Calculated results with some random noise added

At the approximate HSE06 level, a defect pair of Zr-site Y and O-site F (Y_Zr–F_O) in Hf1 O4 Zr1 (Pc, No. 7) (an ordered alloy) shows a (+/0) defect level above the top of the valence band of 0.52 eV.

According to approximate HSE06, Mg on Hf's site next to Si on Hf's site in monoclinic HfO2 (P21/c) (remark: the host may rearrange around Mg_Hf–Si_Hf(+1); a lower state of Mg_Hf–Si_Hf(+1) may be missing) has a complex binding energy (Mg_Hf^× + Si_Hf^• ⇌ (Mg_Hf–Si_Hf)^•, isolated defects minus complex) of 1.57 eV.

According to approximate HSE06, a defect pair of C-site Cl and Si-site B (Cl_C–B_Si) in 4H-SiC has a complex binding energy (neutral pair from neutral constituents, isolated defects minus complex) of 4.61 eV.

According to approximate HSE06, a defect pair of Ga-site Ge and Ga-site Fe (Ge_Ga–Fe_Ga) in Ga1 N1 has a (+/0) defect level above the top of the valence band of 2.11 eV.

According to approximate HSE06, a defect pair of Zr-site Ta and Zr-site Al (Ta_Zr–Al_Zr) in m-ZrO2 has a complex binding energy (neutral pair from neutral constituents, isolated defects minus complex) of 4.44 eV.